Learned estimates of DFT results:

compound	space group	method	formation energy per atom [eV per atom]
triclinic H4C5NO	P1	ML-r2SCAN+rVV10	-0.12
tetragonal barium yttrium bismuth oxide Ba2YBi3O8	P4/mmm	ML-r2SCAN+U	-2.25
triclinic Se34H20Ta2O8	P-1	ML-r2SCAN+rVV10	-0.47
TbNi2Al	P63/mmc	ML-DFT (r2SCAN)	-0.56
orthorhombic lanthanum nickel phosphide La2Ni3P	Fmmm	ML-DFT (r2SCAN)	-0.72
orthorhombic copper zirconium palladium oxide CuZrPdO5	Cmc21	ML-r2SCAN+rVV10	-1.70
monoclinic Na2Hf2ScTe14Pd2	C2/m	ML-DFT (r2SCAN)	-0.70
rhombohedral calcium hafnium oxide Ca2HfO4	R-3c	ML-r2SCANh	-3.46